| Compound | Space group | System | Functional | Remark | Result |
|---|---|---|---|---|---|
| Au2SiO3 | P212121 | Ta on Si's site | ML-r²SCAN with HSE06 band edges | further charges may be stable | transition level ε(+/0) measured from the VBM 1.43 eV |
| CaBeB₂O₅ | P2₁/c | - | ML-r²SCAN | without LO-TO splitting | ω_max(Γ) 1442 cm^-1 |
| calcium ferrite-type SrIn₂O₄ | - | - | ML-r²SCANh | - | low-frequency dielectric constant 12.7 |
| In0.25Al0.75As0.75Sb0.25/In0.125Al0.875P0.6875Sb0.3125 on AlAs0.75P0.25(001) | - | - | ML-HSE06 + SOC | this method failed a lab check | conduction band offset (In₀.₁₂₅Al₀.₈₇₅P₀.₆₈₇₅Sb₀.₃₁₂₅ relative to In₀.₂₅Al₀.₇₅As₀.₇₅Sb₀.₂₅) -0.11 eV |
| BaHf(PO₄)₂ | P3̄ | - | ML-r²SCAN | - | K0 37.7 GPa |
| AgBaPdH₃ | C2/m | - | ML-r²SCAN | - | effective mass of electrons 0.48 mₑ |
| GaTaF₆ | R3̄ | - | ML-r²SCAN | without LO-TO splitting | ω_max(Γ) 669 cm^-1 |
| non-crystalline (ZrO₂)₀.₆₉₃(Bi₂O₃)₀.₂₂₂(La₂O₃)₀.₀₈₅ | - | - | ML-r²SCAN | a learned potential made the glass | static dielectric constant ε0 25.1 |
| Pt (111)/single-layer PdS₂ | - | - | ML-r²SCAN+rVV10 | - | ideal work of separation (unrelaxed) 1.49 J m⁻² |
| CaCu3Ru4O12 | Im-3 | neutral Cu vacancy, Cu-rich | ML-r²SCAN | - | energy of formation 1.42 eV |
| K₂Cd₃Te₄ | C2/c | - | ML-r²SCAN+rVV10 and PBEsol+U | - | low-frequency dielectric constant 11.8 |
| InAs/Ge0.875Sn0.125 on AlAs0.25Sb0.75(001) | - | - | ML-HSE06 + SOC | this method failed a lab check | valence band offset (InAs relative to Ge₀.₈₇₅Sn₀.₁₂₅) -0.65 eV |
| Pt₃Sn (111) coating on δ-MoN-structured MoN (101̄0) | - | - | ML-r²SCAN+rVV10 | this method failed a lab check | interfacial cleavage energy 2.31 J m⁻² |
| C₁₀H₂₀O₆ | P2₁ | - | ML-r²SCAN+rVV10 | - | effective mass of electrons 3.4 mₑ |
| La₃CuSiSe₇ | P6₃ | (101̄2) surface plane | ML-r²SCAN | - | IP 4.80 eV |
| La2In3Ge2 | C2/m | (001) surface | ML-r²SCAN | - | vacuum work function 3.76 eV |